Surrogate-model predictions

{"formula": "ZnF2(110) with an Ir(001) overlayer", "xc": "ML-r2SCAN+rVV10", "remark": "this method failed a lab check: a work of adhesion's change between two substrates", "work of separation [J/m²]": 0.8}
{"formula": "bixbyite-type In2O3(110) with a Cu(111) overlayer", "xc": "ML-r2SCAN+rVV10", "remark": "this method failed a lab check: a work of adhesion's change between two substrates", "work of separation [J/m²]": 1.68}